# Estimates from a network trained on simulations for real and hypothetical materials (not calculations)

With an ML model of the study of adsorption in HSE06 (starting from r2SCAN's structures), we obtain for BaLaCrTiO₆(110) surface (space group Pc) a hybrid-DFT (HSE06) adsorption energy for *H of -0.53 eV.

With ML-RPBE, we obtain for SrCo(011) surface (space group Pnma) a RPBE Ead(OOH) of 1.39 eV.

With ML-RPBE, we obtain for Co₃Zn₂(121) surface (space group P4/m) a S adsorption energy (RPBE) of -1.61 eV.

With ML-RPBE, we obtain for Gd₄CoAt₅(100) surface (space group P-1) a RPBE Ead(OOH) of 2.94 eV.

Calculations on CoCr₄Se₈(10-11) surface (space group P6₃/mmc) with an ML model of the study of adsorption in HSE06+D4 (starting from r2SCAN's structures) yield a HSE06-D4 adsorption energy of CO of -1.22 eV.

With ML-RPBE, we obtain for YTi₄N₅(10-17) surface (space group R-3m) an O adsorption energy (RPBE) of -1.32 eV.

With an ML model of the study of adsorption in HSE06+D4 (starting from r2SCAN+rVV10's structures), we obtain for SrIr₄Si₃(112) surface (space group P4/mmm) a HSE06+D4 adsorption energy of oxygen of -0.62 eV.

Calculations on the (01-18) surface of Mo2B9P13 (space group R3m) with ML-r2SCAN yield an E_ads(H) from r2SCAN of -0.72 eV.

With ML-RPBE, we obtain for SrRh₃O₆(001) surface (space group Cm) a C adsorption energy (RPBE) of 3.89 eV.

Calculations on the (111) surface of PrRh3S4 (space group Pm-3n) with ML-RPBE yield a H adsorption energy (RPBE) of -0.19 eV.

With ML-r2SCAN, we obtain for CrRh₂Cu(111) surface (space group P4/mmm) an E_ads(H) from r2SCAN of -0.76 eV.

Calculations on Ti₂CN(10-12) surface (space group P6₃/mmc) with ML-r2SCAN yield an E_ads(H) from r2SCAN of -1.27 eV.

Calculations on IrIn₅(110) surface (space group I4/mcm) with an ML model of the study of adsorption in HSE06+D4 (starting from r2SCAN+rVV10's structures) yield a HSE06-D4 adsorption energy of CO of -1.61 eV.

With an ML model of the study of adsorption in HSE06 (starting from r2SCAN's structures), we obtain for Lu₃TiB₁₃Ru(131) surface (space group Cmmm) a hybrid-DFT (HSE06) adsorption energy for *F of -2.24 eV.

With an ML model of the study of adsorption in HSE06+D4 (starting from r2SCAN's structures), we obtain for Ni₄SiGeO₈(110) surface (space group F-43m) a HSE06+D4 adsorption energy of hydrogen of -1.04 eV.

Calculations on the (0001) surface of W2MoN5 (space group P63/mmc) with ML-RPBE yield an O adsorption energy (RPBE) of 1.21 eV.